Rough figures, taken from calculations and perturbed at random

rutile titanium(IV) oxide, $\mathrm{V_{Ti}}$-mediated $\mathrm{Sr_{Ti}}$ diffusion, -6 charge state by approximate DFT (r2SCAN) (remark: The guest and the vacancy have formal charges of one sign, so they may repel, and be kept together only by the definition) -> migration barrier for 3D percolation 2.12 eV
bixbyite scandium sesquioxide, $\mathrm{V_{Sc}}$-mediated $\mathrm{Ti_{Sc}}$ diffusion, -2 charge state by approximate DFT (r2SCAN) -> migration barrier for 3D percolation 3.07 eV
BN [P63/mmc], Cl migration by the interstitial mechanism, hexagonal, charge -1 by approximate DFT (r2SCAN) -> (0 0 1) in-plane migration barrier 0.35 eV
hcp titanium, $\mathrm{V_{Ti}}$-mediated $\mathrm{Ru_{Ti}}$ diffusion by approximate DFT (r2SCAN) -> migration barrier for 3D percolation 0.33 eV
α-quartz germanium(IV) oxide, $\mathrm{V_{O}}$-mediated $\mathrm{C_{O}}$ diffusion, -2 charge state by approximate hybrid DFT (HSE06) -> migration energy along [0 0 1] 3.34 eV
zinc monoxide (ZnO), diffusion of interstitial fluorine, -1 charge state by approximate DFT (r2SCAN) -> (0 0 1) in-plane migration barrier 0.39 eV
rhombohedral lithium metatantalate, diffusion of interstitial tin, +4 charge state by approximate hybrid DFT (HSE06) (remark: In r2SCAN the search met a form with two or more host atoms on other elements' sites, 2.0 eV under the path's top) -> migration barrier for 3D percolation 4.35 eV
La2O3 [P-3m1], Cr migration by the interstitial mechanism, hexagonal, charge +3, unpaired electrons: 3 by approximate DFT (r2SCAN) (remark: The lowest form's or the saddle's largest moves, in the smaller cell and then in HSE06, add up to over 0.8 Å, so HSE06's value is less sure) -> (0 0 1) in-plane migration barrier 1.59 eV
LaAlO3 [R-3c], Ag migration by the interstitial mechanism, rhombohedral, charge +2, unpaired electrons: 1 by approximate DFT (r2SCAN) -> migration barrier for 3D percolation 1.72 eV
fluorite-type cobalt disilicide, $\mathrm{V_{Co}}$-mediated $\mathrm{Au_{Co}}$ diffusion by approximate DFT (r2SCAN) -> migration barrier for 3D percolation 2.22 eV
SiC [F-43m], Sn migration by the vacancy mechanism, 3C, on Si's site, paired with a vacancy of Si, charge +1, unpaired electrons: 1 by approximate DFT (r2SCAN) -> migration barrier for 3D percolation 7.08 eV
ZnS [F-43m], Pd migration by the interstitial mechanism, zinc-blende, charge 0 by approximate DFT (r2SCAN) -> migration barrier for 3D percolation 0.2 eV
BAs [F-43m], Sc migration by the vacancy mechanism, zinc-blende, on B's site, paired with a vacancy of B, charge -3 by approximate DFT (r2SCAN) -> migration barrier for 3D percolation 3.64 eV
wurtzite beryllium monoxide, diffusion of interstitial tantalum, +2 charge state, unpaired electrons: 1 by approximate DFT (r2SCAN) -> (0 0 1) in-plane migration barrier 1.52 eV
gallium monophosphide (GaP), diffusion of interstitial calcium, +2 charge state by approximate hybrid DFT (HSE06) -> migration barrier for 3D percolation 1.84 eV
SnO2 [P42/mnm], Sr migration by the vacancy mechanism, rutile, on Sn's site, paired with a vacancy of Sn, charge -6 by approximate DFT (r2SCAN) (remark: The guest and the vacancy have formal charges of one sign, so they may repel, and be kept together only by the definition) -> migration barrier for 3D percolation 2.41 eV